Surrogate-model predictions

A C interstitial defect adjacent to a Li interstitial defect in m-HfO2 was studied in surrogate HSE, where its binding energy of the complex for (C_{i}-Li_{i}) (q = -2) from C_{i} (q = -3) + Li_{i} (q = +1) (> 0 is attractive) equals 1.52 eV.
Within estimated HSE, a Se atom occupying an O lattice site adjacent to an Al vacancy in sapphire (Al2O3) is found to have a binding energy of the complex for (Se_{O}-V_{Al}) (q = 0) from Se_{O} (q = +1) + V_{Al} (q = -1) (> 0 is attractive) of 4.88 eV.